Values estimated by a neural network for real and hypothetical materials (not simulated directly)

ML-r2SCAN gives V2SiSe4 (#148) a wavenumber of the highest-lying longitudinal polar phonon of 446 cm⁻¹.

ML-r2SCAN predicts that TaNb2Au2 (I4/mmm) has a minimum principal-axis bare plasma energy ħω_p,min of 3.42 eV.